Machine-learning estimates, not calculations

{"compound": "quartz (SiO2)", "space_group": "P3221", "system": "K_Si-Cu_i complex", "method": "ML-estimated HSE06", "fixed-charge binding energy for K_Si(-3) + Cu_i(+1) → K_Si–Cu_i(-2) [eV]": 3.28}
{"compound": "wurtzite GaN", "space_group": "P63mc", "system": "C on Ga's site next to interstitial Cl", "method": "ML-estimated HSE06", "remark": "shallow levels aren't counted", "E_C − ε(+1/0) [eV]": 1.02}